Output of a DFT surrogate for known or invented materials (not first-principles results).

ML-DFT-r2SCAN gives amorphous Fe78Al10B12 (remark: a learned potential made the glass) a formation energy per atom of 0.02 eV per atom. ML-r2SCAN+rVV10 predicts that BaBAsS4 [Pmna] has a formation energy from the elements of -1.04 eV per atom. ML-DFT-r2SCAN gives nickel aluminum silicide (Ni3Al2Si3) [P4/m] a modulus of rigidity (G) of 75 GPa. ML-DFT-r2SCAN gives NiAl on CdZnTe2(001) an interfacial energy of 1.31 J/m². ML-DFT-r2SCAN gives MnCuSn intermetallic [F-43m] a bulk elastic modulus of 89 GPa. ML-r2SCAN+rVV10 gives Ba2CaCuNi2F14 [Cc] (remark: without LO-TO splitting) a maximum zone-center phonon frequency (no LO-TO splitting) of 587 cm⁻¹. ML-DFT-r2SCAN gives W7Sn2GeN2 [Cmmm] a modulus of rigidity (G) of 82 GPa. ML-r2SCAN+rVV10 gives zirconia(111) (Fm-3m) on top of yttrium fluoride (101) (Pnma) (remark: this method failed a lab check) a W_sep of 1.30 J/m². ML-r2SCAN+rVV10 predicts that a-Te62As33In5 (remark: a learned potential made the glass) has a material density of 5.48 g cm⁻³. ML-DFT-r2SCAN gives TiLiFe intermetallic [Cm] an electrical resistivity at 300 K of 48 μΩ-cm. ML-DFT-r2SCAN predicts that a (001)-oriented surface of sodium beryllium selenide (Na2BeSe2) [P-4m2] has a specific surface energy of 0.34 J/m². ML-r2SCAN+rVV10 predicts that platinum diselenide (0001) (P-3m1) on top of Nb2Se3(10-1) (P21/m), coincidence cell 2 (remark: this method failed a lab check) has a W_sep of 0.32 J/m². ML-DFT-HSE06 gives the sulfur self-interstitial in zinc sulphide [F-43m] (remark: further charges may be stable) a (1+/0) level relative to the valence band maximum of 0.63 eV. ML-DFT-r2SCAN predicts that Ba2NiAgN [P4/mmm] has a modulus of rigidity (G) of 26.7 GPa. ML-DFT-r2SCAN gives a dilute solid solution of zinc in face-centered cubic thallium a ΔH_sol (elemental solute reference) of 0.52 eV. ML-DFT-r2SCAN gives a (201)-oriented surface of samarium silver titanium oxide (SmAgTiO4) [P-421m] a specific surface energy of 0.92 J/m². ML-DFT-r2SCAN predicts that strontium hafnium niobium oxide (Sr7Hf2Nb2O16) [P21] has an electron band mass of 1.61 m₀. ML-DFT-HSE06 gives a substitutional silicon impurity at the nitrogen site in C2H18MgN2O12S2 [P-1] (remark: further charges may be stable) a (0/1-) level relative to the valence band maximum of 4.68 eV. ML-r2SCAN+rVV10 gives Ag82P18 metallic glass (remark: a learned potential made the glass) a formation energy per atom of 0.15 eV per atom. ML-r2SCAN and r2SCAN+rVV10 gives rubidium strontium bromide (Rb4SrBr6) [R-3c] an electronic part of the relative permittivity (ε_el) of 2.60. ML-DFT-r2SCAN predicts that a (20-1)-oriented surface of lanthanum niobium gallium boride (LaNb3Ga2B4) [C2/m] has a workfunction of 3.67 eV. ML-GW (G₀W₀@r2SCAN) predicts that AgZnCo2F8 [Cmmm] has an estimated bandgap energy of 1.28 eV. ML-DFT-r2SCAN gives baghdadite (Ca3ZrSi2O9) an electron band mass of 4.0 m₀. ML-r2SCAN+rVV10 predicts that C14H18O3 [P1] has an estimated bandgap energy of 3.84 eV.